orthorhombic TcZr2O2 (Immm, #71), neutral missing O atom (v_O), at the O-rich extreme
functional: ML-r2SCAN
energy of formation: 5.61 eV

monoclinic USbSe4 (C2/m, #12), neutral missing Sb atom (v_Sb), at the Sb-rich extreme
functional: ML-r2SCAN
energy of formation: 2.09 eV

monoclinic Sr2LaYS4 (P2/m, #10), neutral missing S atom (v_S), at the S-rich extreme
functional: ML-r2SCAN+rVV10
energy of formation: 5.38 eV

trigonal In2RuO6 (P-31m, #162), neutral missing O atom (v_O), at the O-rich extreme
functional: ML-r2SCAN
energy of formation: 1.35 eV

orthorhombic Na4Cr2Si5 (Ibam, #72), neutral missing Cr atom (v_Cr), at the Cr-rich extreme
functional: ML-r2SCAN
energy of formation: 1.36 eV

tetragonal Zr4NbN2 (I4/mmm, #139), neutral missing Zr atom (v_Zr), at the Zr-rich extreme
functional: ML-r2SCAN
energy of formation: 2.74 eV

monoclinic lanthanum diselenide (C2/c, #15), neutral missing La atom (v_La), at the La-rich extreme
functional: ML-r2SCAN+rVV10
energy of formation: 8.42 eV

monoclinic NaB4Mn2N3 (C2/c, #15), neutral missing N atom (v_N), at the N-rich extreme
functional: ML-r2SCAN
energy of formation: 4.45 eV

tetragonal Cs2CaGeO4 (I-4, #82), neutral missing Ca atom (v_Ca), at the Ca-rich extreme
functional: ML-r2SCAN
energy of formation: 9.44 eV

orthorhombic LiCuSbO4 (Imma, #74), neutral missing Cu atom (v_Cu), at the Cu-rich extreme
functional: ML-r2SCAN
energy of formation: 3.63 eV

rhombohedral La5BiTe4 (R-3m, #166), neutral missing Te atom (v_Te), at the Te-rich extreme
functional: ML-r2SCAN
energy of formation: 4.38 eV

Fe6Sr5 (C2/m), neutral Fe vacancy, Fe-rich
functional: ML-r2SCAN
energy of formation: 0.58 eV